1. Sc(0001)/MgO(001) interface: ML-r2SCAN+rVV10 with HSE06 band edges n-SBH 1.89 eV
2. TiSb2–ZnO(0001) interface: ML-r2SCAN with HSE06 band edges (remark: this method failed a lab check) n-SBH -0.79 eV
3. LiAlBi3Au (space group C2/m): ML-r2SCAN+rVV10 ΔE_f -0.13 eV atom⁻¹
4. CdBe3Se4(331) surface (space group P-43m): ML-r²SCAN E_surf 0.53 J m-2
5. Au6W4O15 (space group C2/m): ML-HSE06 estimated bandgap energy 1.81 eV
6. AlTa2O6 (space group Cmmm): ML-r²SCAN (remark: without LO-TO splitting) highest optical phonon frequency at Γ 847 cm^-1
7. FePtGa2 (space group P42/mnm): ML-r²SCAN bulk modulus K 148 GPa
8. C9Li8MnO6 (space group P21): ML-r2SCAN+rVV10 bulk modulus K 49.5 GPa
9. Sr10Y7InO22 (space group F-43m): ML-r2SCAN+rVV10 (remark: without LO-TO splitting) highest optical phonon frequency at Γ 569 cm^-1
10. Y3Pt2Zn9 (space group Immm): ML-r2SCAN, quasi-harmonic to first order r²SCAN orientation-averaged coefficient of linear thermal expansion at 300 K 15.5 ppm/°C
11. Na2Co(HPO3)2 (space group P212121): ML-HSE06 ΔE_f -1.82 eV atom⁻¹
12. Ra2IrO4 (space group I41/acd): ML-r²SCAN (remark: without LO-TO splitting) highest optical phonon frequency at Γ 627 cm^-1
13. Y4BiSe3 (space group Pm-3m): ML-r2SCAN+rVV10 estimated bandgap energy 0.00 eV
14. amorphous 55GeO2–45TiO2 (mol%): ML-r²SCAN (remark: a learned potential made the glass) formation energy E_f -2.48 eV atom⁻¹
15. Cu3TaSeS3 (space group R3m), temperature: 300: ML-r²SCAN isotopically pure average lattice thermal conductivity at 300 K (r2SCAN, BTE) 4.9 W/(m·K)
16. Na3NbSe4 (space group P-43m), (211) surface: ML-r2SCAN+rVV10 E_surf 0.34 J m-2